Estimates for ideal, clean interfaces

| Formula | Method | Remark | Work of separation (WoS) [J m-2] |
|---|---|---|---|
| P4/nmm AgLaOS(001) on P-4m2 AlInP2(001) [zincblende (100)] | ML-estimated r²SCAN+rVV10 | - | 2 |
| Cu3Au(100) deposited on SnO(001) | ML-estimated r²SCAN+rVV10 | this method failed a lab check: work of separation | 1.4 |
| Cu3Al(100) deposited on MoC(11-20) | ML-estimated r²SCAN+rVV10 | - | 3.3 |
| NdCd(111) deposited on monoclinic MoO2(100) | ML-estimated r²SCAN+rVV10 | - | 2.9 |
| Cmcm CaAg(001) on Fm-3m Ag(100) | ML-estimated r²SCAN+rVV10 | - | 1.9 |
| TiTc(111) deposited on NbIr3(110) | ML-estimated r²SCAN+rVV10 | - | 5.9 |
| Imm2 Cu2GeTe3(101) on Fm-3m Pd(111) | ML-estimated r²SCAN+rVV10 | - | 2.3 |
| P4/mmm FePd(001) on Im-3m Nb(110) | ML-estimated r²SCAN+rVV10 | - | 4.9 |
| P63/mmc Ti3Al(10-10) on P42/mnm V8N(100) | ML-estimated r²SCAN+rVV10 | - | 4.8 |
| R-3m RbTbSe2(10-14) on Pn-3m Cu2O(110) | ML-estimated r²SCAN+rVV10 | - | 1.2 |
| UO2F2(0001) deposited on HfS2(0001) | ML-estimated r²SCAN+rVV10 | - | 0.2 |
| Ru(10-11) deposited on BaF2(111) | ML-estimated r²SCAN+rVV10 | this method failed a lab check: work of separation | 0.7 |